Estimates, from a fitted model

Columns: ML-estimated minimum direct gap [eV]; ML-estimated highest optical mode frequency [cm⁻¹]; ML-estimated melting point [kelvin]
VIrSb 0.78, 250, 1600
Na1.9K0.1PdC2 2.2, 1860, 1100
Ba2TaRe6BiO27 3.6, 1058, 1100
AgH9C6ClN2 (P2_1/c, no. 14) 3.2, 3302, 450
LaO5 1.9, 1224, 970
La1.2Bi0.8S3 (C2/m, no. 12) 1.7, 308, 1500
Cl1.84I0.16O7 (C2/c, no. 15) 5.4, 1407, 240
Cs2.1K11.9Fe4S13 (P2_1/c, no. 14) 2.3, 379, 1100